Machine-learning estimates, not calculations

We ran surrogate HSE06 on the F interstitial neighboring the vanadium interstitial in 2H-moly disulfide (P63/mmc, no. 194) and found that its E_bind (energy cost of separating the pair) for Fermi energy at the conduction band edge is 0.43 eV.
When a substitutional Mn impurity at the In site neighboring a substitutional N impurity at the P site (Mn_In–N_P) in indium monophosphide (InP) is calculated with surrogate HSE06, the E_bind (energy cost of separating the pair) for (Mn_In-N_P)⁻ from Mn_In⁻ + N_P⁰ is 0.17 eV.
We ran surrogate HSE06 on substitutional Au neighboring substitutional Mn (Au_Si–Mn_Si) in elemental silicon (Si) and found that its E_bind (energy cost of separating the pair) for neutral defects is 1.45 eV.
We ran surrogate HSE06 on a substitutional Y impurity at the Hf site neighboring the Li interstitial (Y_Hf–Li_i) in polar orthorhombic hafnium(IV) oxide (Pca21, no. 29) (remark: shallow levels aren't counted) and found that its (+/0) CTL above the VBM is 0.46 eV.
When a substitutional Hf impurity at the Al site neighboring the Cu interstitial (Hf_Al–Cu_i) in sapphire (aluminum(III) oxide) is calculated with ML-HSE06 (remark: shallow levels aren't counted), the (4+/3+) CTL above the VBM is 0.37 eV.
We ran ML-predicted HSE06 on a substitutional Zn impurity at the Ga site neighboring the C interstitial (Zn_Ga–C_i) in gallium monophosphide (GaP) and found that its E_bind (energy cost of separating the pair) for (Zn_Ga-C_i)⁰ from Zn_Ga⁻ + C_i⁺ is 0.82 eV.
When a substitutional Ge impurity at the Sn site neighboring a substitutional La impurity at the Sn site (Ge_Sn–La_Sn) in tetragonal rutile tin(IV) oxide is calculated with ML-predicted HSE06, the E_bind (energy cost of separating the pair) for (Ge_Sn-La_Sn)⁰ from Ge_Sn⁰ + La_Sn⁰ is 0.61 eV.
When Ge migration by the interstitial mechanism in ZnTe (F-43m) (zinc-blende, charge +1) is calculated with ML-r2SCAN, the migration barrier is 0.63 eV.
When a substitutional Si impurity at the Zr site neighboring the Na interstitial (Si_Zr–Na_i) in monoclinic zirconium(IV) oxide is calculated with ML-HSE06, the E_bind (energy cost of separating the pair) for (Si_Zr-Na_i)⁺ from Si_Zr⁰ + Na_i⁺ is 0.76 eV.
We ran ML-predicted r2SCAN on vanadium hopping between interstitial positions in tetragonal tin(II) oxide (P4/nmm, no. 129) (charge state +4) and found that its migration barrier is 1.01 eV.
We ran ML-predicted HSE06 on a substitutional Mo impurity at the B site neighboring a substitutional Se impurity at the N site (Mo_B–Se_N) in h-boron nitride (P63/mmc, no. 194) and found that its E_bind (energy cost of separating the pair) for (Mo_B-Se_N)²⁺ from Mo_B⁺ + Se_N⁺ is -0.31 eV.
We ran ML-HSE06 on Re on In's site next to a vacancy of In in bixbyite In2O3 (Ia-3) and found that its E_bind (energy cost of separating the pair) for Fermi energy at the conduction band edge is 2.83 eV.